Estimated by a model fitted to DFT

ML-estimated HSE predicts that a pair made of a Be atom occupying a Ga lattice site and a F atom occupying an As lattice site (Be$_{Ga}$–F$_{As}$) in ZB GaAs has an E$_{bind}$ (neutral defects, > 0 is attractive) of 1.45 eV.
ML-estimated HSE gives Te on S's site next to interstitial S in 2H-WS2 (space group P63/mmc) an E$_{bind}$ (neutral defects, > 0 is attractive) of -0.09 eV.
estimated HSE predicts that Be on In's site next to Ga on In's site in bixbyite In2O3 (space group Ia-3) has an E$_{bind}$ (neutral defects, > 0 is attractive) of 0.12 eV.
ML-HSE predicts that Be on Ga's site next to K on In's site in CuAu-I ordered InGaAs2 (space group P-4m2) (an ordered alloy) has an E$_{bind}$ (neutral defects, > 0 is attractive) of 0.53 eV.
surrogate HSE predicts that a pair made of a Sb atom occupying a Hf lattice site and an Y atom occupying a Hf lattice site (Sb$_{Hf}$–Y$_{Hf}$) in ordered Hf$_{0.5}$Zr$_{0.5}$O$_{2}$ (space group Pc) (alloy in an ordered configuration) has an E$_{bind}$ (E$_{F}$ = E$_{v}$ + E$_{g}$/2, > 0 is attractive) of 0.22 eV.
ML-predicted HSE gives a pair made of a Nb atom occupying an Al lattice site and a P atom occupying an Al lattice site (Nb$_{Al}$–P$_{Al}$) in B3 AlAs an E$_{bind}$ (Nb$_{Al}^{•}$ + P$_{Al}^{••}$ ⇌ (Nb$_{Al}$-P$_{Al}$)$^{•••}$, > 0 is attractive) of -0.48 eV.
ML-predicted HSE predicts that a pair made of a Ca atom occupying a Hf lattice site and a Mo atom occupying a Hf lattice site (Ca$_{Hf}$–Mo$_{Hf}$) in monoclinic HfO$_{2}$ has an E$_{bind}$ (Fermi level at the host's own trapped hole's level, > 0 is attractive) of 0.23 eV.
ML-HSE gives a pair made of a Li atom occupying a La lattice site and a Sr atom occupying a La lattice site (Li$_{La}$–Sr$_{La}$) in A-type La$_{2}$O$_{3}$ an E$_{bind}$ (Li$_{La}^{×}$ + Sr$_{La}$′ ⇌ (Li$_{La}$-Sr$_{La}$)′, > 0 is attractive) of 0.44 eV.
ML-HSE gives B on Ga's site next to Ge on Ga's site in β-Ga2O3 (space group C2/m) an E$_{bind}$ (B$_{Ga}^{×}$ + Ge$_{Ga}^{•}$ ⇌ (B$_{Ga}$-Ge$_{Ga}$)$^{•}$, > 0 is attractive) of 0.08 eV.
surrogate HSE gives a pair made of a P atom occupying an O lattice site and a Zr atom occupying a Si lattice site (P$_{O}$–Zr$_{Si}$) in α-quartz SiO$_{2}$ (space group P3$_{2}$21) an E$_{bind}$ (P$_{O}^{•}$ + Zr$_{Si}^{×}$ ⇌ (P$_{O}$-Zr$_{Si}$)$^{•}$, > 0 is attractive) of 0.65 eV.
ML-estimated HSE predicts that Te on F's site next to a vacancy of F in CaF2 (space group Fm-3m) has an E$_{bind}$ (Te$_{F}$′ + V$_{F}^{×}$ ⇌ (Te$_{F}$-V$_{F}$)′, > 0 is attractive) of 0.97 eV.
surrogate HSE predicts that a pair made of a F atom occupying a N lattice site and a native Ga interstitial (F$_{N}$–Ga$_{i}$) in alpha-GaN has an E$_{bind}$ (F$_{N}^{••}$ + Ga$_{i}^{•••}$ ⇌ (F$_{N}$-Ga$_{i}$)$^{•••••}$, > 0 is attractive) of -2.47 eV.